Estimates for ideal, clean interfaces

formula & functional & remark & result \\
\hline
K(110) on Sn-ended SrSnO3(010) (orthorhombic perovskite structure) & ML-estimated r2SCAN+rVV10 & this method failed a lab check: a work of adhesion's change between two substrates & separation work 1.56 J/m2 \\
P4/mmm MnGa(001) on P-3m1 AgScSe2(10-12) & ML-estimated r2SCAN+rVV10 & this method failed a lab check: work of separation & ideal work of separation (W$_{sep}$) 1.82 J/m2 \\
LiZn(111) [Fd-3m]/Zr(10-11) [P6$_{3}$/mmc] interface & ML-estimated r2SCAN+rVV10 & - & ideal work of separation (W$_{sep}$) 1.99 J/m2 \\
V$_{3}$B$_{2}$(100) [P4/mbm]/Pt(110) [Fm-3m] interface & ML-estimated r2SCAN+rVV10 & - & ideal work of separation (W$_{sep}$) 6.19 J/m2 \\
Ru(0001) [P6$_{3}$/mmc]/Ni$_{3}$Sn$_{4}$(001) [C2/m] interface & ML-estimated r2SCAN+rVV10 & - & ideal work of separation (W$_{sep}$) 3.45 J/m2 \\
IrSi(101) [Pnma]/AlSb(110) [F-43m] interface & ML-estimated r2SCAN+rVV10 & this method failed a lab check: work of separation & ideal work of separation (W$_{sep}$) 1.73 J/m2 \\
MgS(100) [Fm-3m]/BaSrTi$_{2}$O$_{6}$(110) [I4mm] [perovskite (100)] interface & ML-estimated r2SCAN+rVV10 & - & ideal work of separation (W$_{sep}$) 0.57 J/m2 \\
Ti$_{2}$O(0001) [P-3m1]/YPO$_{4}$(110) [I4$_{1}$/amd] interface & ML-estimated r2SCAN+rVV10 & this method failed a lab check: work of separation & ideal work of separation (W$_{sep}$) 2.05 J/m2 \\
Pb(111) on an AlF$_{3}$(10−10) (rhombohedral trifluoride structure) substrate & ML-estimated r2SCAN+rVV10 & this method failed a lab check: a work of adhesion's change between two substrates & separation work 0.22 J/m2 \\
Pm-3m YPt3(110) on C2/m CuAl(001) & ML-estimated r2SCAN+rVV10 & - & ideal work of separation (W$_{sep}$) 4.7 J/m2 \\
Ti$_{8}$C$_{5}$(0001) [R-3m]/Cu$_{2}$O(111) [Pn-3m] interface & ML-estimated r2SCAN+rVV10 & this method failed a lab check: work of separation & ideal work of separation (W$_{sep}$) 5.46 J/m2 \\
GdScO$_{3}$(100) [Pnma]/CaTiO$_{3}$(100) [Pnma] interface & ML-estimated r2SCAN+rVV10 & - & ideal work of separation (W$_{sep}$) 3.07 J/m2 \\
AgAuF$_{4}$(112) [I4/mcm]/CeO$_{2}$(111) [Fm-3m] interface & ML-estimated r2SCAN+rVV10 & - & ideal work of separation (W$_{sep}$) 0.73 J/m2 \\
NaInS$_{2}$(10-14) [R-3m]/K$_{2}$MgH$_{4}$(001) [I4/mmm] interface & ML-estimated r2SCAN+rVV10 & - & ideal work of separation (W$_{sep}$) 0.55 J/m2 \\
LaS(100) [Fm-3m]/In(001) [I4/mmm] interface & ML-estimated r2SCAN+rVV10 & - & ideal work of separation (W$_{sep}$) 1.12 J/m2 \\
Ta$_{5}$Ge$_{3}$(110) [I4/mcm]/MgPdF$_{6}$(01-12) [R-3] interface & ML-estimated r2SCAN+rVV10 & this method failed a lab check: work of separation & ideal work of separation (W$_{sep}$) 4.81 J/m2 \\
VB(010) [Cmcm]/Sr$_{2}$In$_{2}$O$_{5}$(100) [Ima2] interface & ML-estimated r2SCAN+rVV10 & this method failed a lab check: work of separation & ideal work of separation (W$_{sep}$) 2.97 J/m2 \\
Rb$_{2}$Se(111) [Fm-3m]/HfS$_{3}$(001) [P2$_{1}$/m] interface & ML-estimated r2SCAN+rVV10 & - & ideal work of separation (W$_{sep}$) 0.25 J/m2 \\
Pb(100) [Fm-3m]/Cr$_{3}$C$_{2}$(001) [Pnma] interface & ML-estimated r2SCAN+rVV10 & - & ideal work of separation (W$_{sep}$) 2.12 J/m2 \\
Ce(001) on SrO(110) (rock salt structure) & ML-estimated r2SCAN+rVV10 & this method failed a lab check: a work of adhesion's change between two substrates & separation work 1.78 J/m2 \\
Ni$_{2}$Ge(100) [Pnma]/BaPd(010) [Cmcm] interface & ML-estimated r2SCAN+rVV10 & - & ideal work of separation (W$_{sep}$) 1.64 J/m2 \\
NbAu$_{2}$(10-10) [P6/mmm]/CaGa$_{4}$O$_{7}$(100) [C2/c] interface & ML-estimated r2SCAN+rVV10 & this method failed a lab check: work of separation & ideal work of separation (W$_{sep}$) 3.36 J/m2 \\
AlB$_{2}$(0001) [P6/mmm]/CoSi(111) [P2$_{1}$3] interface & ML-estimated r2SCAN+rVV10 & - & ideal work of separation (W$_{sep}$) 4.18 J/m2 \\
RhSi(111) [P2$_{1}$3]/Pd$_{5}$B$_{2}$(100) [C2/c] interface & ML-estimated r2SCAN+rVV10 & - & ideal work of separation (W$_{sep}$) 3.3 J/m2 \\